Estimated by a model fitted to DFT

anatase TiO2, P_Ti substitution next to interstitial F by ML-predicted HSE06 => pair binding energy for a Fermi level at the host's own trapped hole's level 0.25 eV
beta-Ga2O3 [C2/m], C on O's site next to interstitial vanadium (V, which isn't a vacancy) by ML-DFT-HSE06 (remark: shallow levels aren't counted) => donor ionization energy (+/0) 0.62 eV
BN, Cr in interstitial configuration with charge +2, hexagonal by surrogate HSE06 => hopping barrier for long-range diffusion 0.51 eV
2H-MoS2 [P63/mmc], F_S-Ge_Mo complex by ML-HSE06 => binding energy (Fermi level at the conduction band's bottom) 0.59 eV